LaCo in P63/mmc by ML-DFT (PBEsol) => intrinsic resistivity at 300 K 62 μΩ cm
Bi$_{3}$ZnKCs$_{3}$F$_{15}$ in P$\bar{3}$1c by ML-r2SCAN meta-GGA => electron band mass 1.61 m_0
film of tetragonal Zr$_{3}$GeO$_{8}$ (001) on cubic BaSnO$_{3}$ (110), fit 2 by ML-r2SCAN+rVV10 (remark: this method failed a lab check) => interface separation energy 1.97 J/m2
SnAl$_{5}$Ca$_{3}$Ba$_{2}$ (0001) surface in P$\bar{6}$m2 by ML-r2SCAN meta-GGA => vacuum work function 2.29 eV
CaTa4InCuSe10 in R-3m, (0001) surface by ML-RPBE => DFT-RPBE adsorption energy E$_{ads}$ of Cl -0.27 eV
Hf$_{3}$Co$_{3}$As$_{2}$Pt$_{10}$ (110) surface in P4/mmm by ML-r2SCAN meta-GGA => surface energy 1.58 J/m2
MgAgGa2 in I4/mmm by ML-r2SCAN meta-GGA => shear modulus G 14.8 GPa
C6H4LiNO3 in C2/c, (100) surface, from the bulk band edges by ML-r2SCAN+rVV10 => E$_{vac}$ − E$_{VBM}$ 5.65 eV
Tb$_{2}$H$_{5}$ in I4$_{1}$/amd by ML-r2SCAN meta-GGA => compression modulus 92 GPa
Bi$_{7}$Ag$_{10}$Cr$_{8}$ZnSe$_{23}$ in R3 by ML-r2SCAN meta-GGA => intrinsic resistivity at 300 K 159 μΩ cm
SbS glass (atomic ratio Sb:S = 26:74) by ML-HSE06 hybrid DFT (remark: a learned potential made the glass) => estimated electronic band gap ignoring tail states 1.94 eV
W$_{6}$In$_{6}$TiTa$_{2}$Sc$_{3}$C$_{6}$ in P$\bar{3}$m1 by ML-r2SCAN meta-GGA => ω$_{p}$ 3.27 eV
Al$_{2}$Sr$_{3}$As$_{4}$ in C2/c, strontium antisite on the aluminum site (SrAl), at the chemical potential limit most favorable to the defect by ML-r2SCAN with HSE06 band edges (remark: further charges may be stable) => defect formation energy E^f for a mid-gap Fermi level 1.46 eV
SiTeSe glass (atomic ratio Si:Te:Se = 13:52:35) by ML-r2SCAN with HSE06's shift (remark: a learned potential made the glass; this method failed a lab check) => estimated Tauc gap 0.82 eV
LiV2SbC9 in R-3m by ML-r2SCAN, from the Fermi surface => mean intraband plasma frequency 3.00 eV
SnCuSr in P4/mmm by ML-r2SCAN meta-GGA => compression modulus 47.6 GPa
Y$_{2}$MgSe$_{4}$ in Pnma by ML-HSE06 hybrid DFT => high-frequency dielectric constant 5.42
ZnAg$_{5}$Hf (113) surface in P4/mmm by ML-r2SCAN meta-GGA => vacuum work function 4.27 eV
CuZn$_{3}$Ti$_{2}$Zr$_{3}$N$_{9}$ in Cc by ML-r2SCAN meta-GGA => total (electronic + ionic) dielectric constant 33.5
Ga$_{16}$Y$_{7}$Sb (201) surface in Cm by ML-r2SCAN meta-GGA => surface energy 0.97 J/m2
RbPb2PaCl8 in Pmmm by ML-r2SCAN+rVV10 => hole mass 17.2 m_0
La3RuIn in Pnma, (101) surface by ML-r2SCAN meta-GGA => vacuum work function 2.85 eV
Ge$_{23}$MoN$_{32}$ in R$\bar{3}$m by ML-r2SCAN meta-GGA => estimated bandgap energy 0.60 eV
Mo(110) on BaO-ended BaSnO3(001) (cubic perovskite structure) by ML-r2SCAN+rVV10 with HSE06 band edges => n-SBH -0.64 eV